ML-HSE06 with spin–orbit coupling predicts that the interface of Zn₀.₅₆₂₅Cd₀.₄₃₇₅Se with Cd₀.₅₆₂₅Mg₀.₄₃₇₅S₀.₃₁₂₅Se₀.₆₈₇₅ grown on InP(001) (remark: this method failed a lab check) has a valence band offset of Zn₀.₅₆₂₅Cd₀.₄₃₇₅Se with respect to Cd₀.₅₆₂₅Mg₀.₄₃₇₅S₀.₃₁₂₅Se₀.₆₈₇₅ of 0.5 eV.

ML-HSE06 with spin–orbit coupling gives the interface of InP with GaAs₀.₂₅Sb₀.₇₅ grown on GaSb(001) (remark: this method failed a lab check) a valence band offset of InP with respect to GaAs₀.₂₅Sb₀.₇₅ of -0.8 eV.

ML-HSE06 with spin–orbit coupling gives the interface of In₀.₉₃₇₅Al₀.₀₆₂₅As with In₀.₃₇₅Al₀.₆₂₅As₀.₅Sb₀.₅ grown on GaSb(001) (remark: this method failed a lab check) a valence band offset of In₀.₉₃₇₅Al₀.₀₆₂₅As with respect to In₀.₃₇₅Al₀.₆₂₅As₀.₅Sb₀.₅ of -0.1 eV.

ML-HSE06 with spin–orbit coupling gives In0.4375Al0.5625As/In0.625Al0.375As on AlAs0.625Sb0.375(110) (remark: this method failed a lab check) a valence band offset of In₀.₄₃₇₅Al₀.₅₆₂₅As with respect to In₀.₆₂₅Al₀.₃₇₅As of -0.2 eV.

ML-HSE06 with spin–orbit coupling gives the interface of Al₀.₃₇₅Ga₀.₆₂₅P with Ge grown on AlAs₀.₉₃₇₅Sb₀.₀₆₂₅(001) (remark: this method failed a lab check) a valence band offset of Al₀.₃₇₅Ga₀.₆₂₅P with respect to Ge of -1.0 eV.

ML-HSE06 with spin–orbit coupling gives the interface of Si with Si₀.₇₈₁₂₅Ge₀.₂₁₈₇₅ grown on Si₀.₀₆₂₅Ge₀.₉₃₇₅(001) (remark: this method failed a lab check) a valence band offset of Si with respect to Si₀.₇₈₁₂₅Ge₀.₂₁₈₇₅ of -0.1 eV.

ML-HSE06 with spin–orbit coupling predicts that In0.375Al0.375Ga0.25As/ZnTe on ZnTe(110) (remark: this method failed a lab check) has a valence band offset of In₀.₃₇₅Al₀.₃₇₅Ga₀.₂₅As with respect to ZnTe of 0.1 eV.

ML-HSE06 with spin–orbit coupling predicts that the interface of Al₀.₃₁₂₅Ga₀.₆₈₇₅Sb with AlAs₀.₄₃₇₅Sb₀.₅₆₂₅ grown on ZnTe(110) (remark: this method failed a lab check) has a valence band offset of Al₀.₃₁₂₅Ga₀.₆₈₇₅Sb with respect to AlAs₀.₄₃₇₅Sb₀.₅₆₂₅ of 0.5 eV.